# Properties predicted by machine learning for possibly hypothetical materials (not calculations)

Crystal  Symmetry  Case  Functional  Result
Ti24P8H  P2  -  ML-r2SCAN+rVV10  states at Fermi level 0.65 per eV per atom
BaMg2MnH8  P-3m1  -  ML-DFT-r2SCAN  largest spin moment within a sphere 0.69 μB
Ba2Zn2GeAs2Rh2O16  P312  -  ML-DFT-HSE06  reflectance below the gap 0.124
MoW3Se8  P-6m2  evaluated at temperature T = 300 K  ML-r2SCAN+rVV10  lattice thermal conductivity (c) 1.38 W/(m K)
V2PaScO8  I-4  -  ML-DFT-r2SCAN  gap slope with pressure -5 meV/GPa
Pbcm PbO(100) on Ibam SiSe2(010)  -  -  ML-r2SCAN+rVV10 with HSE06 band edges  conduction offset (film less substrate) 0.99 eV
In3ZnY4  P4/mmm  -  ML-DFT-r2SCAN  interband ε2 (1.5 eV) 33.8
Ho2Na2O7  P1  -  ML-DFT-r2SCAN  electron density of states mass 3.6 m_e
W9CoAl5Sc3Zr3  P-6  -  ML-DFT-r2SCAN  mean field temperature 106 K
Sr4Ge3Mg  P2/c  -  ML-DFT-r2SCAN  resistivity times mean free path along best axis 70 ×10⁻¹⁶ Ω m²
PtIr2Cu7Ta2  P-1  -  ML-DFT-r2SCAN  log moment slope with log volume 3.15
TcRb2Cl2F4  P-1  -  ML-r2SCAN+rVV10 shifted to the HSE06 gap  predicted onset above band gap 0.091 eV
CoZnIn  Pmmm  -  ML-DFT-r2SCAN  reflectance (450 nm) 45.8 %
NaSrCrH6  F-43m  -  ML-r2SCAN shifted to the HSE06 gap  direct absorption at 589 nm 0.0 per μm
BaNi3Bi2  C2/m  -  ML-DFT-r2SCAN  density 9.09 g/cm³
Ni2Tc2Ti3Sb2  R-3m  -  ML-DFT-r2SCAN  cohesive energy 5.03 eV/atom